ML estimates (not simulated directly):

| Compound | Symmetry | Theory | Result |
|---|---|---|---|
| Ba5ClSb3 | P63/mcm | ML-r2SCAN and r2SCAN+rVV10 | electronic permittivity 8.8 |
| Ba2MnNd4O10Pt | Cmmm | ML-r2SCAN and HSE06 | electronic permittivity 4.65 |
| N11P6Rb3 | P4132 | ML-HSE06 | electronic permittivity 3.40 |
| AsF24Li2PXe6 | P-1 | ML-r2SCAN and r2SCAN+rVV10 | electronic permittivity 2.32 |
| Ba2Bi2CuF14Mg | C2/c | ML-HSE06 | electronic permittivity 2.53 |
| B2Be2O5 | Fdd2 | ML-r²SCAN | electronic permittivity 2.73 |
| B3S6Sc | C2 | ML-HSE06 | electronic permittivity 5.25 |
| CuFe4O8Zn | R3m | ML-r2SCAN+U and HSE06 | electronic permittivity 5.15 |
| Cu3O30Pr15W2 | P21 | ML-r²SCAN | electronic permittivity 4.62 |
| Ba2Ca9S10Se2Sr | P-1 | ML-r²SCAN | electronic permittivity by r2SCAN 4.60 |
| As5Cu3O20Pb5Sn2 | P21/c | ML-r²SCAN | electronic permittivity 4.70 |
| Sr2CaWO6 | P21/c | ML-r²SCAN | electronic permittivity by r2SCAN 3.98 |
| LiN2Ta | R-3m | ML-r²SCAN | electronic permittivity by r2SCAN 8.5 |
| K2Cd3Te4 | Ibam | ML-r²SCAN | electronic permittivity by r2SCAN 5.82 |
| Al2FeLiN6Ti2 | C2221 | ML-r²SCAN | electronic permittivity by r2SCAN 8.3 |
| AgNaS3Si | C2221 | ML-r²SCAN | electronic permittivity by r2SCAN 4.81 |
| Mg2O6PdTi | R3 | ML-HSE06 | electronic permittivity 5.55 |
| LaO2Rb | P21/c | ML-HSE06 | electronic permittivity 3.18 |
| AlBi3S6 | P21/c | ML-r²SCAN | electronic permittivity by r2SCAN 10.5 |
| AgBa2O10Ta3 | I-4m2 | ML-r²SCAN | electronic permittivity by r2SCAN 4.54 |
| BaMg2N4W | Pmn21 | ML-r²SCAN | electronic permittivity 4.99 |
| BaSrGd4Ni2O10 | P-1 | ML-HSE06 | electronic permittivity 4.22 |
| Ac2FeAlO6 | P21/m | ML-HSE06 | electronic permittivity 4.59 |
| CdCu2GeSe2Te2 | Fmm2 | ML-r²SCAN | electronic permittivity by r2SCAN 13.0 |